These calculated values have been blurred a little, so none is exact.

Method: approximate r²SCAN; property: relative energy of the most stable configuration found at 2.95 Å separation (q = -1, closest pair set to zero); structure: Be on C's site next to P on C's site in C (Fd-3m); value: about -0.07 eV.
Note on the Ta_Zr-C_O associate in monoclinic zirconia (P2_1/c, No. 14): metastable donor ionization energy (+1/0) with approximate HSE06 is 2.42 eV.
Estimated ΔSBH for electrons for sample 2 of silicon contacted by amorphous Co0.50Si0.50 with the Si atom at site 1 of plane 1 (adjacent to 1 Co and 3 Si) replaced by P (approximate HSE06 (Ansatz, unrelaxed, k points: 2, spin: True)): about -0.49 eV.
For CdTe(111)B (F-43m) grown on MoS2(0001) (R3m), we find the approximate r²SCAN+rVV10 with HSE06 band edges CBM of CdTe relative to MoS2 to be about 0.72 eV.
With approximate HSE06, the interfacial segregation energy relative to bulk GaAs for Al- or Ga-site Si at the AlAs-on-GaAs(001) interface (1.56×10¹⁴ cm⁻²) is 0.00 eV.
Turning to a film of a-Ta0.9Si0.1O2.45 on Si (remark: a learned potential made the glass; this method failed its lab check), the approximate r²SCAN with hybrid band edges electron tunneling barrier amounts to 0.20 eV.
Approximate r²SCAN predicts the upper bound on the 3D migration barrier for migration of the Si_Ti–V_Ti pair in anatase titanium dioxide (q = -4) to be about 3.23 eV.
In this work, the E_form(vacancy) for migration of the Cu_Pt–V_Pt pair in fcc platinum at the approximate r²SCAN level is 0.33 eV.
Within the approximate r²SCAN approximation, the binding energy Eb for Mg_Al^-1 + Si_Al^+1 → (Mg_Al-Si_Al)^0 (energy released on pairing) for the Si_Al-Mg_Al associate in wurtzite aluminum nitride takes the value 0.5 eV.
The short answer is that the approximate PBE0 trap level Et − Ev (+1/0) for the V_N-Li_Al associate in wurtzite aluminum nitride is about 2.60 eV.
Property: energy barrier for migration within the (0 0 1) plane; system: Pd_i migration in bulk 2H-tungsten diselenide (q = 0); approximate HSE06 value: 1.07 eV.
Approximate r²SCAN puts the interfacial segregation energy relative to bulk Al0.5Ga0.5As for P in place of As at the interface of Al0.5Ga0.5As on GaAs(001) (0.78×10¹⁴ per cm²) at about -0.05 eV.
The approximate r²SCAN+rVV10 with HSE06 band edges result for the p-type SBH of NiSb2(010) (Pnnm)/CaSc2O4(001) (Pnma) (remark: this method failed a lab check: a barrier's change between two metals on one substrate) is about 2.6 eV.
Within the approximate HSE06 approximation, the [0 0 1] migration barrier for Mn migration by the interstitial mechanism in SnO2 (P42/mnm, rutile, charge +3, unpaired electrons: 4) takes the value 0.8 eV.
The predicted binding energy Eb for EF at midgap (energy released on pairing) for C on Al's site next to C on Al's site in α-Al2O3 (R-3c) (remark: the host may rearrange around C_Al–C_Al(0); C_Al–C_Al(0) may not be converged), using approximate HSE06, is about 3.8 eV.
Density functional theory with approximate HSE06 puts the binding energy Eb for Al_La^+1 + Hf_La^+1 → (Al_La-Hf_La)^+2 (energy released on pairing) for the Hf_La-Al_La associate in A-lanthanum oxide (remark: the host may rearrange around Al_La–Hf_La(+2)) at 0.03 eV.
For the partition energy in Si0.5Ge0.5 relative to Si for In in place of Ge or Si at the interface of Si0.5Ge0.5 on Si(001) (1.69×10¹⁴ per cm²) (remark: the alloy is an ordered stand-in), the approximate HSE06 value is -0.39 eV.
